ML estimates

Calculations on monoclinic CoCu$_4$Au$_2$ in C2/m with ML-DFT (r2SCAN) yield an unscreened plasma frequency of 4.9 eV.
With ML-r²SCAN+rVV10, we obtain for the V-terminated VB$_2$(0001)/In(101) interface (remark: this method failed a lab check) an interfacial work of separation of 3.2 J/m².
Calculations on SiO$_2$ with a MoTi overlayer with ML-DFT (r2SCAN) (remark: a learned potential made the glass; this method failed a lab check) yield a WF_eff of 3.9 eV.
Calculations on interstitial Sr in SrSiO3 in Pbca (in the growth that favours it most) with ML-r²SCAN with HSE06 band edges (remark: further charges may be stable) yield a formation energy with the Fermi level at midgap of 1.2 eV.
Calculations on Mg migration by the interstitial mechanism in Mg3BeTe4 in I-42m (charge: 2, path: the easiest) with ML-HSE06 on a learned potential's paths yield an E$_{mig}$ of 0.6 eV.
Calculations on rhombohedral SnP$_2$Se$_6$ in R$\bar{3}$m with ML-r²SCAN and r²SCAN+rVV10 yield an optical permittivity ε$_{opt}$ of 8.
Calculations on hexagonal Pd$_{16}$Te$_7$ in P6/m with ML-DFT (r2SCAN) yield an unscreened plasma frequency of 2.4 eV.
With ML-RPBE, we obtain for the (001) surface of orthorhombic TaZnC in Amm2 a RPBE adsorption energy of H of -0.2 eV.
Calculations on Si0.25Ge0.75/In0.75Al0.25P on GaAs(001) with ML-HSE06 + spin-orbit coupling (remark: this method failed a lab check) yield a valence band offset of Si$_{0.25}$Ge$_{0.75}$ with respect to In$_{0.75}$Al$_{0.25}$P of 0.9 eV.
Calculations on monolayer SnO on Ir(111) with ML-r²SCAN+rVV10 yield an unrelaxed work of separation W$_{sep}$ of 2.2 J/m².
With ML-r²SCAN+U+rVV10, we obtain for monoclinic MgMn$_2$TlCr$_4$O$_{16}$ in C2/c a m$_e$* of 7 m_0.
Calculations on the interface between Pd$_3$B and GaN(000$\bar{1}$) with ML-DFT (r2SCAN) yield an interface energy E$_{int}$ of 1.3 J/m².
Calculations on Nb2Se3 on Si(001), with segregated Sc with ML-DFT (r2SCAN) yield an interface energy E$_{int}$ of 0.7 J/m².
Calculations on hexagonal Zr$_2$BeBSc in P6$_3$/mmc with ML-DFT (r2SCAN) yield a bulk resistivity at room temperature of 64 μΩ·cm.
Calculations on the (131) surface of monoclinic Cs$_3$InSb$_2$ in C2/m with ML-DFT (r2SCAN) yield a specific surface energy of 0.1 J/m².
Calculations on trigonal Sr$_2$Cu$_2$HgTe$_2$Pd$_2$O$_{16}$ in P$\bar{3}$1c (at 300 K) with ML-DFT (r2SCAN) yield a κ$_{lat}$ without phonon-isotope scattering of 6 W/m-K.
With ML-HSE06 + spin-orbit coupling, we obtain for the In$_{0.5625}$Ga$_{0.4375}$As$_{0.875}$P$_{0.125}$/InAs heterojunction on a (001) InP substrate (remark: this method failed a lab check) a conduction band offset of InAs with respect to In$_{0.5625}$Ga$_{0.4375}$As$_{0.875}$P$_{0.125}$ of -0.2 eV.
With ML-r²SCAN, with HSE06's ε∞, we obtain for tetragonal Cr$_9$In$_3$Os$_3$WO$_{24}$ in P4/nmm an ε$_s$ of 17.
With ML-DFT (r2SCAN), we obtain for the (100) surface of NaGaSe2 in I4/mcm a specific surface energy of 0.2 J/m².
Calculations on TiSb$_2$(101) on top of Bi$_2$Al$_4$O$_9$(001) with ML-r²SCAN+rVV10 with HSE06 band edges (remark: this method failed a lab check) yield an n-type Schottky barrier of 1.2 eV.
Calculations on non-crystalline La$_{0.71}$Hf$_{0.29}$O$_{1.52}$N$_{0.08}$ with ML-r²SCAN+rVV10 (remark: a learned potential made the glass) yield a formation energy of -3.6 eV/atom.
With ML-r²SCAN+rVV10, we obtain for P-43m Cu3TaTe4(100) on Cmce Bi2TeO6(111) (remark: this method failed a lab check) an interfacial work of separation of 0.8 J/m².
With ML-DFT (r2SCAN), we obtain for amorphous Sb82Mg11Zn7 oxide (remark: a learned potential made the glass) a static dielectric constant ε$_0$ of 14.
Calculations on monoclinic Pd$_8$AuSe$_2$ in Cm with ML-DFT (r2SCAN) yield an unscreened plasma frequency of 2.9 eV.
With an ML model of the study of adsorption in HSE06 (starting from r²SCAN's structures), we obtain for the (112) surface of Zr2SbAs3 in P-4m2 a ΔE$_{ads}$(OH) at the HSE06 level of -1.2 eV.
Calculations on monoclinic K$_2$ScCr$_3$Cu$_4$S$_9$ in C2/m (at 300 K) with ML-r²SCAN+rVV10 yield a κ$_{lat}$ without phonon-isotope scattering of 2.4 W/m-K.
Calculations on Au3AlO6 in Ia-3 with ML-DFT (r2SCAN) yield a K$_0$ of 151 GPa.
With ML-DFT (r2SCAN), we obtain for monoclinic Na$_3$CrH$_6$ in C2/m an effective mass (holes) of 29 m_0.
Calculations on MoCoNi3 in Cm with ML-DFT (r2SCAN) yield an estimated band gap of 0.0 eV.
Calculations on the (001) surface of MnFe5Ge2 in I4/mmm with ML-DFT (r2SCAN) yield a workfunction of 4.4 eV.
With ML-DFT (r2SCAN), we obtain for cubic Pd$_3$Zn$_7$ in Im$\bar{3}$m an unscreened plasma frequency of 6.6 eV.
With ML-DFT (r2SCAN), we obtain for the interface between TaSi$_2$ and O-terminated diamond(110) an interface energy E$_{int}$ of -1.4 J/m².